# ML estimates (not simulated directly)

We ran ML-r2SCAN+rVV10 on non-crystalline As–Te–Se (8 at.% As, 41 at.% Te and 51 at.% Se) (remark: a learned potential made the glass) and found that its elastic modulus (E) is 16.3 GPa.